A fitted model's guesses for possibly hypothetical materials (not calculations)

Crystal & Space group & Method & Electronic polarisability [Å³ per formula unit] \\
\hline
Sb2NbO7F & No. 65 & ML-HSE06 & 17.4 \\
Tl2BiSbTe4 & R-3m & ML-r²SCAN & 55.4 \\
CaY2Te4 & Pnma & ML-r²SCAN and r²SCAN+rVV10 & 38.5 \\
CaY2RhO6 & No. 14 & ML-PBEsol+U & 18.6 \\
Zn2Cu4Ge2S7O & No. 77 & ML-r²SCAN & 48.7 \\
orthorhombic CsReO4 & - & ML-HSE06 & 10.0 \\
TlAlCl4 & No. 22 & ML-HSE06 & 16.4 \\
Ba5Al4TeO14 & No. 128 & ML-HSE06 & 37.0 \\
BaLaSbTe2S & No. 2 & ML-r²SCAN and r²SCAN+rVV10 & 35.6 \\
CaAu2S4 & No. 88 & ML-r²SCAN & 26.6 \\
Sr3TiW2O9 & C2 & ML-HSE06 & 30.7 \\
LiTmHfO4 & No. 62 & ML-r²SCAN & 9.5 \\
BaSrCoMoSe6 & No. 11 & ML-HSE06 & 41.9 \\
Cs3K9Rb4Ag8Bi8 & No. 4 & ML-r²SCAN and r²SCAN+rVV10 & 85 \\
BaSr2MgSe4 & No. 10 & ML-HSE06 & 30.9 \\
RbLiCrO4 & No. 173 & ML-HSE06 & 9.8 \\